All results below come from a machine-learned surrogate that estimates what the named method would give; none is a calculation or measurement. Some random noise has been added.

For the interface segregation energy (lowest-energy interface site minus semiconductor bulk site) for the Mg_Si substitutional defect located at the Si (110)/Er3Si5 boundary (remark: an idealized interface), the ML-predicted r2SCAN meta-GGA value is -2.95 eV.
This section concerns the RuAl (110)-on-LaScO3 (001) (orthorhombic perovskite type) interface carrying 7.5 H atoms per square nanometre (remark: this method failed a lab check: a work of adhesion's change between two substrates), whose relaxed work of adhesion in ML-predicted r2SCAN+rVV10 is 1.3 J/m^2.
Note that the ML-predicted r2SCAN meta-GGA interface segregation energy (referenced to the dopant inside the semiconductor, negative if the best interface site attracts it) for P at a site normally held by Si at the interface of Si (111) with an overlayer of K (remark: an idealized interface) is -1.79 eV.
Modelling a W-for-Ge substitution adjacent to a Sn-for-Ge substitution (W_Ge–Sn_Ge) in zinc-blende SiGe (alloy in an ordered configuration) with ML-predicted HSE06 hybrid DFT, one finds that the pairing energy (neutral defects, energy released on pairing) is 0.3 eV.
At the ML-predicted HSE06 hybrid DFT level, the binding energy (> 0 is attractive) for neutral defects for the Co_B-Cr_i associate in c-BN is 3.0 eV.
In the case of interstitial Pd sitting between the NbRh3 film and the Si (100) surface (remark: an idealized interface), the interface segregation energy (lowest-energy interface site minus semiconductor bulk site) from ML-predicted r2SCAN meta-GGA is about -1.8 eV.
We consider Au at an interstitial site at the boundary between Si (111) and a film of CrGe (remark: an idealized interface), for which the ML-predicted r2SCAN meta-GGA energy of segregation (dopant at the optimal interface site minus dopant in the semiconductor) is about -1.1 eV.
For the pair binding energy of As occupying one S site in the first coordination shell of Si substituting for W in single-layer WS2 (remark: all defects neutral), ML-predicted HSE06 hybrid DFT yields 1.07 eV.
The ML-predicted r2SCAN meta-GGA result for the interfacial work of separation (both surfaces relaxed, impurity retained by the one that binds it more strongly) of the CuZn (110)/Ni2B (101) (CuAl2 type) junction incorporating O impurities at 4.2e14 cm⁻² (remark: not checked against measurements) is 2.2 J/m^2.
The table lists the ML-predicted HSE06 hybrid DFT binding energy E_b (positive = bound) for neutral defects for the C_As–Sc_i pair in gallium(III) arsenide as 1.6 eV.
Applied to a pair made of Ga-site Be and Sc in an interstitial position in CuAu-I ordered GaInAs₂ (#115, ordered arrangement of the alloy atoms), ML-predicted HSE06 hybrid DFT gives the binding energy (positive if they attract) (between neutral defects) as 1.3 eV.
